| Compound | Symmetry | Theory | Remark | Result |
|---|---|---|---|---|
| ZnGa$_2$GeAs$_4$ | P-42m, no. 111 | ML-r2SCAN | - | shear elastic modulus 45.7 GPa |
| AgCd2AlS4 | I-4 | ML-r2SCAN | - | E$_{form}$ -0.85 eV atom⁻¹ |
| Ga(010) on a Ca-terminated CaZrO$_3$(010) substrate | - | ML-r2SCAN+rVV10 with HSE06 band edges | - | electron barrier height 1.63 eV |
| Ra$_2$ZnWO$_6$ | Fm-3m, no. 225 | ML-r2SCAN | - | bulk modulus B$_0$ 137 GPa |
| amorphous AlZrTiO$_x$ (Al:Zr:Ti = 46:44:10) | - | ML-r2SCAN with HSE06's shift | a learned potential made the glass; this method failed a lab check | predicted Tauc gap 4.47 eV |
| SrTi$_{0.5}$Sn$_{0.5}$O$_3$–LaScO$_3$ heterointerface, pseudomorphic on Ba$_{0.5}$Pb$_{0.5}$Hf$_{0.25}$Sn$_{0.75}$O$_3$(001) | - | an ML model of a dielectric-dependent hybrid with spin–orbit coupling | this method failed a lab check | valence band step from LaScO$_3$ to SrSn$_{0.5}$Ti$_{0.5}$O$_3$ -0.16 eV |
| Co3 Er1 Ga2 | P6/mmm | ML-r2SCAN | - | ħω_p 3.00 eV |
| amorphous LaHfSiO$_x$ (La:Hf:Si = 47:34:19) | - | ML-r2SCAN+rVV10 | a learned potential made the glass | Young's modulus 94 GPa |